Surrogate-model predictions for possibly hypothetical materials (not first-principles results).

crystal & method & remark & Young's modulus [GPa] \\
\hline
glassy (Zr0.54Si0.38Ge0.08)O2 & ML-r2SCAN+rVV10 & a learned potential made the glass & 95 \\
glassy Se-Ge-As-Ag (28 at.% Ge, 8 at.% As and 6 at.% Ag, balance Se) & ML-r2SCAN+rVV10 & a learned potential made the glass & 21.7 \\